ML-r²SCAN+rVV10 with HSE06 band edges predicts that Dy incorporated on the Cd sublattice (DyCd) in rhombohedral AlAsCdSe (#160) (remark: further charges may be stable; 4f levels left out) has an E(+1/0) - E_VBM of 2.00 eV.
ML-r²SCAN with HSE06 band edges predicts that Ag vacancy in AgCdPS4 (Pna21) (remark: further charges may be stable) has an E(+1/0) - E_VBM of 0.19 eV.
ML-DD-RSH-CAM predicts that Cl incorporated on the S sublattice (ClS) in orthorhombic BaFS (#64) (remark: further charges may be stable) has an E(+1/0) - E_VBM of 1.39 eV.
ML-DD-RSH-CAM predicts that interstitial Cu in HgCd3Se4 (Pmn21) (remark: further charges may be stable) has an E(+1/0) - E_VBM of 1.62 eV.
ML-r²SCAN with HSE06 band edges predicts that the F vacancy (VF) in monoclinic F4Sn (#14) (remark: further charges may be stable) has an E(+1/0) - E_VBM of 4.66 eV.
ML-r²SCAN+rVV10 with HSE06 band edges predicts that In incorporated on the Cd sublattice (InCd) in tetragonal AgCd2GaSe4 (#121) (remark: further charges may be stable) has an E(+1/0) - E_VBM of 1.43 eV.
ML-HSE06 predicts that S incorporated on the N sublattice (SN) in monoclinic N6Zn (#14) (remark: further charges may be stable) has an E(+1/0) - E_VBM of 2.07 eV.
ML-HSE06 predicts that the S vacancy (VS) in rhombohedral AlMgS4Y (#146) (remark: further charges may be stable) has an E(+1/0) - E_VBM of 2.61 eV.
ML-DD-RSH-CAM gives interstitial H in GaAsO4 (P3121) (remark: further charges may be stable) an E(+1/0) - E_VBM of 6.66 eV.
ML-HSE06 gives F on O's site in C16H16O5S (P-1) (remark: further charges may be stable) an E(+1/0) - E_VBM of 1.07 eV.
ML-HSE06 gives Fe incorporated on the In sublattice (FeIn) in chalcopyrite-ordered As2GaIn (remark: further charges may be stable) an E(+1/0) - E_VBM of 0.01 eV.
ML-HSE06 predicts that the Mg self-interstitial (Mg_{i}) in tetragonal Mg4S5Zn (#119) (remark: further charges may be stable) has an E(+1/0) - E_VBM of 3.66 eV.